Estimates from a network trained on simulations for real and hypothetical materials (not calculations).

We ran ML-DFT (r2SCAN) on Mn2Cr3As8Ir (P63/mmc) and found that its stiffness coefficient c13 is 52 GPa.
We ran ML-DFT (r2SCAN) on AlGa3Sb4O16 (P2/c) and found that its stiffness coefficient c13 is 146 GPa.
We ran ML-DFT (r2SCAN) on Ca8Ge15RuO40 (Pm) and found that its stiffness coefficient c13 is 94 GPa.
We ran ML-DFT (r2SCAN) on Ca4CuAsS3 (P63/mmc) and found that its stiffness coefficient c13 is 33 GPa.
We ran ML-r²SCAN+U on Al2CrB3O9 (P-3c1) and found that its stiffness coefficient c13 is 111 GPa.
We ran ML-DFT (r2SCAN) on V4Zn2GaSi (P4/mmm) and found that its stiffness coefficient c13 is 97 GPa.
We ran ML-r²SCAN+rVV10 on H3AlO3 (P-1) and found that its stiffness coefficient c13 is 26 GPa.
We ran ML-r²SCAN+rVV10 on P2Te (C2/m) and found that its stiffness coefficient c13 is 13 GPa.
We ran ML-r²SCAN+rVV10 on La3AcPO (Cmm2) and found that its stiffness coefficient c13 is 30 GPa.
When Tb2MnGa8 (P4/mmm) is calculated with ML-DFT (r2SCAN), the stiffness coefficient c13 is 47 GPa.
We ran ML-DFT (r2SCAN) on BaCaAg4Zn2 (P212121) and found that its stiffness coefficient c13 is 34 GPa.
We ran ML-DFT (r2SCAN) on Tm2Zr7Nb14Cu15Ir2 (P4/mbm) and found that its stiffness coefficient c13 is 119 GPa.
We ran ML-DFT (r2SCAN) on SrHfO4 (C2/c) and found that its stiffness coefficient c13 is 76 GPa.
We ran ML-DFT (r2SCAN) on YScMnPd3 (I41/amd) and found that its stiffness coefficient c13 is 90 GPa.
When Y8AlFe6Si10Ge (Amm2) is calculated with ML-DFT (r2SCAN), the stiffness coefficient c13 is 50 GPa.
We ran ML-r²SCAN+U on ZnLuVO4 (C2/m) and found that its stiffness coefficient c13 is 130 GPa.
We ran ML-DFT (r2SCAN) on Y19Ga4SeS14 (P-4m2) and found that its stiffness coefficient c13 is 45 GPa.
When CaMo6O8 (R-3) is calculated with ML-DFT (r2SCAN), the stiffness coefficient c13 is 119 GPa.
We ran ML-DFT (r2SCAN) on Ca5Ag3 (P4/mmm) and found that its stiffness coefficient c13 is 23 GPa.
We ran ML-DFT (r2SCAN) on Y3GeC (P4/mbm) and found that its stiffness coefficient c13 is 43 GPa.
We ran ML-r²SCAN+U on NiGa2SiO6 (C2/c) and found that its stiffness coefficient c13 is 125 GPa.
When Rb11Ag3O5 (R3m) is calculated with ML-DFT (r2SCAN), the stiffness coefficient c13 is 14 GPa.
We ran ML-DFT (r2SCAN) on ScNi2TeS2 (I4/mmm) and found that its stiffness coefficient c13 is 38 GPa.
When TlSF (P21/m) is calculated with ML-r²SCAN+rVV10, the stiffness coefficient c13 is 21 GPa.
We ran ML-DFT (r2SCAN) on PrRu2PN (Cmcm) and found that its stiffness coefficient c13 is 149 GPa.
We ran ML-DFT (r2SCAN) on CaSrF4 (I41/amd) and found that its stiffness coefficient c13 is 53 GPa.
We ran ML-r²SCAN+rVV10 on SnZn3Te4 (Pmmm) and found that its stiffness coefficient c13 is 30 GPa.
When Ca8Os2S3O9 (P-6m2) is calculated with ML-DFT (r2SCAN), the stiffness coefficient c13 is 53 GPa.
When Ba3Cu3(SbO4)4 (P21/c) is calculated with ML-DFT (r2SCAN), the stiffness coefficient c13 is 69 GPa.
When Al2AgB (P-3m1) is calculated with ML-DFT (r2SCAN), the stiffness coefficient c13 is 53 GPa.
When V4Fe5Co (P4/mmm) is calculated with ML-DFT (r2SCAN), the stiffness coefficient c13 is 72 GPa.
We ran ML-DFT (r2SCAN) on BaFe2V9 (P6/mmm) and found that its stiffness coefficient c13 is 47 GPa.